Within ML-r2SCAN+rVV10, SbSe2Te (space group P1) is found to have an electron effective mass of 0.36 m0. BeCd2Se3 (space group Imm2) was studied in ML-r2SCAN+rVV10, where its electron effective mass equals 0.155 m0. HfPb2S4 (space group Pbam) was studied in ML-r2SCAN+rVV10, where its electron effective mass equals 0.60 m0. Within ML-r²SCAN, Ca2Ge2Nd2O21Ti6 (space group Fmm2) is found to have an electron effective mass of 1.79 m0. Within ML-r2SCAN+rVV10, BeCo12H12I2N2 (space group C2/c) is found to have an electron effective mass of 3.4 m0. Within ML-r2SCAN+rVV10, C19H11Sn2NO (space group P-1) is found to have an electron effective mass of 5.1 m0. Within ML-r2SCAN+rVV10, BGe20H14N (space group R-3) is found to have an electron effective mass of 0.43 m0. Within ML-HSE06 with spin-orbit coupling where it matters, over all directions, ClI2Lu2 (space group C2/m) (carriers: electrons) is found to have an electron effective mass of 1.08 m0. NaAg2YBr6 (space group R3) was studied in ML-r2SCAN+rVV10, where its electron effective mass equals 0.35 m0. RbLaS4 (space group P4/nbm) was studied in ML-r2SCAN+rVV10, where its electron effective mass equals 0.72 m0. Ba4SSe2Te (space group P-1) was studied in ML-r2SCAN+rVV10, where its electron effective mass equals 0.45 m0. TlH10C16N5 (space group C2/c) was studied in ML-r²SCAN, where its electron effective mass equals 3.8 m0. Ac2BiK3Se6 (space group Pmc21) was studied in ML-r2SCAN+rVV10, where its electron effective mass equals 0.64 m0. Within ML-r²SCAN, B4HN4Na (space group P21/c) is found to have an electron effective mass of 0.90 m0. MgFe3(MnO4)3 (space group P1) was studied in ML-r2SCAN+U, where its electron effective mass equals 4.6 m0. Within ML-r2SCAN+U, CuO4PbSiTl (space group P21) is found to have an electron effective mass of 0.81 m0. GeMoS2Cl4 (space group P312) was studied in ML-r2SCAN+rVV10, where its electron effective mass equals 2.08 m0. Within ML-r²SCAN, Mg3AlZn12SbO19 (space group I4/m) is found to have an electron effective mass of 0.29 m0. CaNiO6Ru (space group P312) was studied in ML-r2SCAN+U, where its electron effective mass equals 2.35 m0. K2PbTe4Zr (space group P2/m) was studied in ML-r2SCAN+rVV10, where its electron effective mass equals 0.58 m0. Within ML-r2SCAN+rVV10, Cl8Na6Tl (space group Fm-3m) is found to have an electron effective mass of 1.46 m0. Within ML-r2SCAN+rVV10, Ca12S2Se5Te5 (space group R-3m) is found to have an electron effective mass of 0.45 m0. Ba2SrCo2O6 (space group R-3) was studied in ML-r2SCAN+U, where its electron effective mass equals 17.1 m0. Within ML-r2SCAN+rVV10, AuCsSe4Si (space group I-4) is found to have an electron effective mass of 1.45 m0.